A fitted model's guesses for materials that may not exist (not first-principles results):

Calculations on the (021) face of Ni3Si2S2 (C2/m, no. 12) with ML-RPBE yield an adsorption energy of CO calculated with the RPBE functional of -0.71 eV.

With an ML model of a learned potential, we obtain for amorphous Si63Sr18Mo14Ti5 oxynitride with 23% N a density (d) of 3.29 g/cm³.

With ML-r²SCAN+rVV10, we obtain for the (10-1) face of (CO2)2(TeO3) (P21, no. 4) a γ_surf of 0.33 J m-2.

With an ML model of the study of a defect (r²SCAN, against HSE06's band edges), we obtain for interstitial Co in Zn6SbBrO12 (R-3) (remark: further charges may be stable) a formation energy of the defect with the Fermi level at mid-gap, under growth conditions that favour it of 1.49 eV.

With ML-r2SCAN, we obtain for the (100) face of ZrOSe (P4/nmm, no. 129) (from the bulk band edges) an ionization energy of 5.43 eV.

Calculations on La_Sr in SrCuScSe2S (Cmcm, no. 63) (defect formation energy minimized over growth conditions) with ML-r²SCAN with HSE06 band edges (remark: further charges may be stable) yield a midgap formation energy of 0.14 eV.

With ML-r2SCAN, we obtain for Y2(SeO4)3 (R-3c, no. 167) an estimated E_gap of 5.20 eV.

With ML-r2SCAN, we obtain for melt-quenched amorphous Ni-W-Nb-B (20 at.% W, 16 at.% Nb and 16 at.% B, balance Ni) (remark: a learned potential made the glass) an energy of formation of -0.04 eV/atom.

Calculations on BaYTePd (P21/m, no. 11) with ML-r²SCAN+rVV10 yield a bulk modulus B_0 of 46.9 GPa.

Calculations on AuSCl (Pna21, no. 33) with ML-r²SCAN+rVV10 yield an average electron effective mass of 0.85 m₀.

With ML-r2SCAN, we obtain for Ba4NaLa2SbPd2Se6 (C2/m, no. 12) a bulk modulus B_0 of 45.7 GPa.

Calculations on the (311) face of Ba2BiInSe5 (Cmc21, no. 36) with ML-r2SCAN yield an ionization energy of 5.05 eV.